Learned estimates of DFT results (not simulated directly):

Q: What does ML-DFT-r2SCAN give for MgRa3Ca2Mo2O12 in P-1?
A: The enthalpy of formation is -2.85 eV/atom.

Q: What does ML-DFT-HSE06 give for amorphous Sb30Si8S62 (remark: a learned potential made the glass)?
A: The estimated band gap excluding tail states is 2.55 eV.

Task: estimate the ML-r2SCAN+rVV10 result for γ-AgI(110) covered by fcc Pd(100) (remark: this method failed a lab check).
Answer: ideal work of separation 1.60 J/m^2

Task: estimate the ML-r2SCAN+rVV10 with HSE06 band edges result for single-layer MoSSe (Se side down) on a PdTe2 electrode (remark: this method failed a lab check).
Answer: electron barrier height 1.09 eV

Task: estimate the ML-r2SCAN+rVV10 result for the (010) surface plane of ZnInAsTe in Pmn21.
Answer: valence band maximum below the vacuum level 5.14 eV

Task: estimate the ML-DFT-r2SCAN result for Sc2Ni3Rh3 in Pmmm.
Answer: plasma energy 4.54 eV

Task: estimate the ML-r2SCAN+rVV10 result for 2L-Al2TeS (remark: this method failed a lab check).
Answer: W_sep 0.227 J/m^2

Q: What does ML-DFT-r2SCAN give for the (110) surface plane of MgZr5Ru4 in P4/mmm?
A: The WF is 4.09 eV.